Surrogate-model predictions

Formula; Functional; Remark; Work of separation [J/m²]
chrome carbide (100) (Pnma)/gallium phosphide (110) (F-43m) junction; estimated r2SCAN+rVV10; this method failed a lab check: work of separation; 2.77
I4/mcm Hf2Si(101) on Pmmn Cu3Al(001); estimated r2SCAN+rVV10; -; 3.41
indium(101) (I4/mmm)/bismuth oxybromide (001) (P4/nmm) junction; estimated r2SCAN+rVV10; this method failed a lab check: work of separation; 0.3
Pt2Ge(10-10) (P-62m)/AlInN2(010) (Pmc2_1) [wurtzite (10-10)] junction; estimated r2SCAN+rVV10; this method failed a lab check: work of separation; 2.43
niobium nitride (10-11) (P-6m2)/Ti2AlN(0001) (P6_3/mmc) junction; estimated r2SCAN+rVV10; -; 3.96
Mo3Ge(100) (Pm-3n)/tantalum oxynitride (100) (P2_1/c) junction; estimated r2SCAN+rVV10; this method failed a lab check: work of separation; 2.44
TmAu(110) (Pm-3m)/pentamolybdenum trisilicide (101) (I4/mcm) junction; estimated r2SCAN+rVV10; -; 3.07
Pm-3n Cr3Si(100) on Pm-3m BaSnO3(100); estimated r2SCAN+rVV10; this method failed a lab check: work of separation; 2.5
hafnium dihydride (101) (I4/mmm)/copper disulfide (110) (Pa-3) junction; estimated r2SCAN+rVV10; -; 2.8
Fm-3m Au(111) on C2221 Y3TaO7(100); estimated r2SCAN+rVV10; this method failed a lab check: work of separation; 0.71
vanadium(110) (Im-3m)/calcium titanate (010) (Pnma) junction; estimated r2SCAN+rVV10; this method failed a lab check: work of separation; 2.99
hafnium digermanide (021) (Cmcm)/Sb2Te(0001) (P-3m1) junction; estimated r2SCAN+rVV10; -; 0.68
thorium tetrachloride (101) (I4_1/amd)/NaInSe2(11-20) (R-3m) junction; estimated r2SCAN+rVV10; -; 0.51
Cmcm BaPd(111) on I41/amd WB(001); estimated r2SCAN+rVV10; -; 2.05
P4/mmm FePt(100) on Fmmm Cs2P3(001); estimated r2SCAN+rVV10; this method failed a lab check: work of separation; 0.43
dinickel silicide (001) (Pnma)/Cu3Sn(100) (Pmmn) junction; estimated r2SCAN+rVV10; -; 2.87